Estimates, from a fitted model

Here we consider MnSbVO5, which has an ML-estimated bandgap of 1.05 eV.
Here we consider ErNi0.8Mn0.2O3, which has an ML-estimated bandgap of 2.64 eV.